Estimated by a model fitted to DFT

compound  method  work of separation [J/m^2]
MgSe(100) covered by K2HgO2(001)  estimated r2SCAN+rVV10  0.4
P63/mmc Ti2AlN(0001) on P63/mmc Sr(10-11)  estimated r2SCAN+rVV10  1.98
Mo2B(211) covered by Be(10-10)  estimated r2SCAN+rVV10  4.55
Lu2SiO5(20-1) covered by SnSe(100) (Pnma)  estimated r2SCAN+rVV10  0.53